{"compound": "Cu2ZnGeS4", "space_group": "Pmn21", "system": "Al on Zn's site, in the growth that favours it most", "method": "ML-r2SCAN with HSE06 band edges", "remark": "further charges may be stable", "formation energy with Fermi level in mid gap [eV]": 0.75}
{"compound": "junction between In0.1875Al0.25Ga0.5625P and MgS on InP(001)", "method": "ML-HSE06 + SOC", "remark": "this method failed a lab check", "hole barrier from the first layer into the second [eV]": 1.99}
{"compound": "YNi–F-terminated diamond(001) interface", "method": "ML-r2SCAN with HSE06 band edges", "remark": "this method failed a lab check", "electron barrier [eV]": 0.41}
{"compound": "Np2O2Se", "space_group": "P-3m1, No. 164", "system": "(0001) slab, from the bulk band edges", "method": "ML-r²SCAN", "ionization potential [eV]": 3.56}
{"compound": "Zn8Ag3Rh2Au3", "space_group": "P4/mcc", "method": "ML-r²SCAN", "formation energy [eV/atom]": -0.23}
{"compound": "Sc4N3Si5", "space_group": "Amm2", "method": "ML-r²SCAN", "formation energy [eV/atom]": -1.12}
{"compound": "Mn3In3GeSbO12", "space_group": "P213", "method": "ML-r2SCAN+U", "bulk modulus [GPa]": 155}
{"compound": "non-crystalline Zr53W28Bi19 (at.%)", "method": "ML-r2SCAN with HSE06's shift", "remark": "a learned potential made the glass; this method failed a lab check", "estimated Tauc gap [eV]": 2.42}
{"compound": "(Y2O3)0.341(SiO2)0.45(Al2O3)0.209 glass", "method": "ML-r²SCAN", "remark": "a learned potential made the glass", "formation energy [eV/atom]": -3.38}
{"compound": "CuNiFeGe2", "space_group": "Pmma, No. 51", "system": "(111) slab", "method": "ML-RPBE", "adsorption energy of O by RPBE [eV]": 0.17}
{"compound": "BaFrSbS4", "space_group": "P2_1/m, No. 11", "method": "ML-r2SCAN+rVV10", "hole mass [m_e]": 1.23}
{"compound": "amorphous Nb0.9Ga0.1O2.4 deposited on Ge", "method": "ML-r2SCAN with hybrid band edges", "remark": "a learned potential made the glass; this method failed a lab check", "electron barrier [eV]": 1.07}